Estimates, from a fitted model

# ML-estimated thermal conductivity [W/mK]; ML-estimated Debye temperature Θ_D [K]; ML-estimated bulk modulus B [GPa]; ML-estimated linear thermal expansion coefficient [10⁻⁶/K]
Cu<sub>0.55</sub>Ag<sub>0.36</sub>Na<sub>0.04</sub>InTe<sub>2</sub> 1.37 175 38.4 8.7
manganese cadmium telluride Mn<sub>0.74</sub>Cd<sub>0.26</sub>Te 2.04 156 35.8 4.4
rubidium mercury sulfide Rb<sub>2</sub>Hg<sub>6</sub>S<sub>7</sub> (space group No. 102) 0.60 156 37.3 18.1
SiS3 4.04 237 13.3 19.4
In<sub>8</sub>S<sub>3.45</sub>Te<sub>11.55</sub> 0.64 165 24.9 14.2
calcium gallium antimonide Ca<sub>3</sub>GaSb<sub>3</sub> (space group No. 14) 1.48 247 41.4 15.0
Mg<sub>9</sub>Ga<sub>3</sub>SiC<sub>2</sub> 6.4 516 68 13.6
beryllium tin arsenide BeSnAs<sub>2</sub> 11.1 347 70 6.4